Neural-network predictions for possibly hypothetical materials (not first-principles results):

We ran ML-DFT-r2SCAN on a neutral N vacancy defect in NaC6H3O5N2·H2O (C2, monoclinic) (N-rich) and found that its formation energy is 1.9 eV.
When Y8SiP3Se4 (R-3m, rhombohedral) is calculated with ML-DFT-HSE06, the predicted band gap is 0.0 eV.
When SnO2(100) (P42/mnm) with a RuSb2(010) (Pnnm) overlayer, fit 3 is calculated with ML-r2SCAN+rVV10 (remark: this method failed a lab check), the work of separation is 1.0 J/m².
When TiNiPt2 (C2/m, monoclinic) is calculated with ML-DFT-r2SCAN, the plasma frequency is 3.0 eV.
We ran ML-HSE06 with spin–orbit coupling on the junction between AlAs0.4375P0.5625 and InP, (110) orientation, at the in-plane lattice constant of GaAs (remark: this method failed a lab check) and found that its hole barrier from the first layer into the second is -0.5 eV.
When Ta0.68La0.18Si0.08Ca0.06O2.19 glass is calculated with ML-DFT-r2SCAN (remark: a learned potential made the glass), the static dielectric constant is 18.
When Pb3Te2O7 (C2/c) is calculated with ML-DFT-r2SCAN, the formation energy is -1.2 eV per atom.
We ran ML-DFT-r2SCAN on CaAs2O6 (P-31m, trigonal) and found that its electronic permittivity by r2SCAN is 3.3.
When AgInO2(01-12) (R-3m) with a BaF2(111) (Fm-3m) overlayer, fit 3 is calculated with ML-r2SCAN+rVV10 with HSE06 band edges, the valence offset (film less substrate) is -3.6 eV.
We ran ML-HSEsol on Sr16MgNi7P16 (P1, triclinic) and found that its formation energy is -1.0 eV per atom.
When Zr2S3 (Cc, monoclinic) is calculated with ML-r2SCAN+rVV10, the formation energy is -1.9 eV per atom.
We ran ML-r2SCAN+rVV10 with HSE06 band edges on Pt(001) on SrF2(111) and found that its electron barrier is 4.6 eV.
When Cs2SiTe4 (C2/m, monoclinic) is calculated with ML-r2SCAN+rVV10, the predicted band gap is 1.4 eV.
When MgIn2S4(100) (Fd-3m) with an AlAs(110) (F-43m) overlayer is calculated with ML-r2SCAN+rVV10 with HSE06 band edges, the valence offset (film less substrate) is 1.5 eV.
When InIrO3 (R3m, rhombohedral) is calculated with ML-DFT-r2SCAN, the formation energy is -1.2 eV per atom.
When MgTe2O5(001) (Pbcn) with a Ta2N(0001) (P-31m) overlayer is calculated with ML-r2SCAN+rVV10 with HSE06 band edges (remark: this method failed a lab check), the electron barrier is 2.0 eV.
We ran ML-DFT-r2SCAN on Pt with Tl in solid solution (450 K) and found that its free energy of segregation to grain boundaries is -0.5 eV.
When KLiS (Pnma, orthorhombic) (at 300 K) is calculated with ML-r2SCAN+rVV10, the isotopically pure lattice thermal conductivity is 2.6 W/(m K).
We ran ML-DFT-r2SCAN on LuBeW2O8 (P2/c, monoclinic) and found that its hole mass is 8 m_e.
When a (001)-oriented surface of LiCd2AlS4 (P21, monoclinic) (from the bulk band edges) is calculated with ML-DFT-HSE06, the ionization potential is 6.9 eV.
We ran ML-r2SCAN+rVV10 on ZnS(110) (F-43m) with a NaI(100) (Fm-3m) overlayer (remark: this method failed a lab check) and found that its work of separation is 0.2 J/m².
When Sc2VTe5 (C2/m) is calculated with ML-DFT-r2SCAN, the predicted band gap is 0.0 eV.
We ran ML-r2SCAN+rVV10 on a (01-12)-oriented surface of LuYO2 (R-3m, rhombohedral) and found that its work function is 2.6 eV.
When an Al-on-Zn substitution in CaZn3O4 (Cm, monoclinic) is calculated with ML-DFT-HSE06 (remark: further charges may be stable), the transition level above valence band (+1/0) is 3.0 eV.
When TbSi2Ni6P2 (P-31m, trigonal) is calculated with ML-DFT-r2SCAN, the shear modulus is 72 GPa.
We ran ML-r2SCAN with HSE06's shift on Ta0.86Si0.14O2.43 glass (remark: a learned potential made the glass; this method failed a lab check) and found that its predicted Tauc gap is 4.8 eV.
We ran ML-DFT-r2SCAN on Bi2O2S (P-3m1, trigonal) and found that its static dielectric constant is 110.
We ran ML-DFT-r2SCAN on amorphous HfO2 with a crystalline Ti3MoN4 metal gate (remark: a learned potential made the glass; this method failed a lab check) and found that its effective work function is 3.8 eV.
When a (001)-oriented surface of RbTiNbO5 (Pnma, orthorhombic) is calculated with ML-r2SCAN+rVV10, the surface energy is 0.5 J/m².
When a (21-30)-oriented surface of KCa2 (P63/mmc, hexagonal) is calculated with ML-RPBE, the adsorption energy of H by RPBE is -0.5 eV.
We ran ML-r2SCAN+U on Lu2CuFeO5 (R3m, rhombohedral) (at 300 K) and found that its isotopically pure lattice thermal conductivity is 9 W/(m K).
When a (21-1)-oriented surface of K3BiSe (P21/m, monoclinic) is calculated with ML-r2SCAN+rVV10, the surface energy is 0.3 J/m².